A fitted model's guesses for possibly hypothetical materials.

K0.5Na0.5TaO3/calcium stannate heterojunction (substrate: KTaO3(001)); an ML model of a dielectric-dependent hybrid with spin–orbit coupling (remark: this method failed a lab check); valence-band offset (K0.5Na0.5TaO3 minus CaSnO3): 0.6 eV
Cs4CuPS2 [C2/c]; ML-r2SCAN+rVV10; average electron effective mass: 0.8 m₀
CoNbO4 [P2/c], (11-1) surface; ML-r2SCAN+rVV10; γ_surf: 1.4 J/m2
Sc2CoAs [Pmmn], (010) surface; ML-DFT-r2SCAN; γ_surf: 1.1 J/m2